Machine-learning estimates, not calculations

AlInP2(100) (P-4m2) [zincblende (110)]/Tb2O2Te(103) (I4/mmm) interface by ML-r²SCAN+rVV10 → work of separation 1.01 J/m²
I4/mmm WSi2(001) on I4/mcm RbN3(001) by ML-r²SCAN+rVV10 (remark: this method failed a lab check: work of separation) → work of separation 1.01 J/m²
TaNi3(100) (Pmmn)/Ta2Ni(110) (I4/mcm) interface by ML-r²SCAN+rVV10 → work of separation 5.78 J/m²
Pt3Ge(101) (I4/mcm)/Ag(100) (Fm-3m) interface by ML-r²SCAN+rVV10 → work of separation 2.59 J/m²
Nb3Al2C(110) (P4_132)/PbS(110) (Fm-3m) interface by ML-r²SCAN+rVV10 (remark: this method failed a lab check: work of separation) → work of separation 1.86 J/m²
RuAl(100) (Pm-3m)/YH2(110) (Fm-3m) interface by ML-r²SCAN+rVV10 → work of separation 3.34 J/m²
Zr(0001) on a LaPO4(001) substrate by ML-r²SCAN+rVV10 (remark: this method failed a lab check: a work of adhesion's change between two substrates) → work of separation 1.5 J/m²
TaN(11-20) (P-6m2)/Ag3Sn(100) (Pmmn) interface by ML-r²SCAN+rVV10 → work of separation 2.25 J/m²
Fm-3m DyH2(110) on P21 HfZrO4(10-2) [ferroelectric hafnia (210)] by ML-r²SCAN+rVV10 (remark: this method failed a lab check: work of separation) → work of separation 1.71 J/m²
TaSb2(001) (C2/m)/LaPd3(111) (Pm-3m) interface by ML-r²SCAN+rVV10 → work of separation 2.71 J/m²
Co2MnSn(100) (Fm-3m)/Pr2O2S(0001) (P-3m1) interface by ML-r²SCAN+rVV10 (remark: this method failed a lab check: work of separation) → work of separation 1.86 J/m²
C(111) (Fd-3m)/Na2S(110) (Fm-3m) interface by ML-r²SCAN+rVV10 → work of separation 1.01 J/m²
Cr3C2(001) (Pnma)/AlSb(100) (F-43m) interface by ML-r²SCAN+rVV10 (remark: this method failed a lab check: work of separation) → work of separation 2.42 J/m²
Ta2N(0001) (P-31m)/Ti3O(10-10) (P-31c) interface by ML-r²SCAN+rVV10 → work of separation 4.45 J/m²
Hf(0001) (P6_3/mmc)/Rb3AuO(100) (Pm-3m) interface by ML-r²SCAN+rVV10 (remark: this method failed a lab check: work of separation) → work of separation 1.15 J/m²
Cu3Al(021) (Pmmn)/FeRh(110) (Pm-3m) interface by ML-r²SCAN+rVV10 → work of separation 3.44 J/m²